Estimates, from a fitted model

Columns: ML-estimated thermal conductivity [W/(m K)]; ML-estimated formation enthalpy [eV/atom]
AlGd3O6, 3.06 -3.74
ZrTm2Se5, 1.18 -1.85
Cd3B10Cl2O17, 3.81 -2.38
Zn2Ge (Fm-3m, no. 225), 25.8 -0.04
RhBr3, 1.96 -0.59
Ba0.9Zn0.1ZrS3, 1.11 -2.06
BiCdK, 1.34 -0.36
NaNdO6Ti2, 1.95 -3.30
CuCo4MgGe3, 15.7 -0.21
Pr3NbO7, 0.93 -3.53
FeGeS2, 3.59 -0.47
Fe2Bi3, 4.15 0.12
Se6OsSb2, 2.17 -0.27
CrAs2, 6.4 -0.22
Nb0.94P0.06AlO4, 2.05 -3.13
Sn2GaLiO4, 3.19 -1.80